# Output of a DFT surrogate for known or invented materials

ML-r2SCAN meta-GGA run on Pd9ZnTi2 (P4/mmm, No. 123) finished: stiffness coefficient c11 = 243 GPa
ML-r2SCAN meta-GGA run on AlGa2RhSc4 (P-1, No. 2) finished: stiffness coefficient c11 = 164 GPa
ML-r2SCAN meta-GGA run on IrTiHf4 (I422, No. 97) finished: stiffness coefficient c11 = 182 GPa
ML-r2SCAN meta-GGA run on WMo3CoMg2Sr2 (C222, No. 21) finished: stiffness coefficient c11 = 142 GPa
ML-r2SCAN meta-GGA run on YIrPtIn5 (Imm2) finished: stiffness coefficient c11 = 134 GPa
ML-r2SCAN meta-GGA run on SrAu2Zn3 (P6/mmm) finished: stiffness coefficient c11 = 113 GPa
ML-r2SCAN meta-GGA run on Co2CuP (Cmcm) finished: stiffness coefficient c11 = 295 GPa
ML-r2SCAN meta-GGA run on Zr2YS3 (P-3m1, No. 164) finished: stiffness coefficient c11 = 184 GPa
ML-r2SCAN meta-GGA run on Ba5Sr10Zn15Ge6 (C2/m) finished: stiffness coefficient c11 = 60 GPa
ML-r2SCAN meta-GGA run on Ta3YO9 (P21/m, No. 11) finished: stiffness coefficient c11 = 285 GPa
ML-r2SCAN meta-GGA run on AuCo6La12 (Im-3, No. 204) finished: stiffness coefficient c11 = 58 GPa
ML-r2SCAN meta-GGA run on CaIr2Pd3 (Cmcm) finished: stiffness coefficient c11 = 229 GPa
ML-r2SCAN meta-GGA run on In4CrNiY2 (Amm2, No. 38) finished: stiffness coefficient c11 = 112 GPa
ML-r2SCAN meta-GGA run on ordered La2Al0.25Ga0.75Pt7 (I-4, No. 82) finished: stiffness coefficient c11 = 224 GPa
ML-r2SCAN meta-GGA run on RuCo3La2 (Cm, No. 8) finished: stiffness coefficient c11 = 119 GPa
ML-r2SCAN meta-GGA run on Pb2CoH4 (Cmcm) finished: stiffness coefficient c11 = 71 GPa
ML-r2SCAN meta-GGA run on NiV3P4 (Pm, No. 6) finished: stiffness coefficient c11 = 254 GPa
ML-r2SCAN meta-GGA run on Al2HfCaBa2 (Fd-3m, No. 227) finished: stiffness coefficient c11 = 53 GPa
ML-r2SCAN meta-GGA run on Li3Pr2La3O9 (P21/c, No. 14) finished: stiffness coefficient c11 = 191 GPa
ML-r2SCAN meta-GGA run on Cu2BaTa (P4/mmm, No. 123) finished: stiffness coefficient c11 = 114 GPa
ML-r2SCAN+rVV10 run on HfYBi4 (I422) finished: stiffness coefficient c11 = 116 GPa
ML-r2SCAN meta-GGA run on Rh2Fe3MnLa2Ca (Cmmm, No. 65) finished: stiffness coefficient c11 = 118 GPa
ML-r2SCAN meta-GGA run on In5Si (Cmmm, No. 65) finished: stiffness coefficient c11 = 57 GPa
ML-r2SCAN meta-GGA run on Rh4LaAs12 (Im-3, No. 204) finished: stiffness coefficient c11 = 227 GPa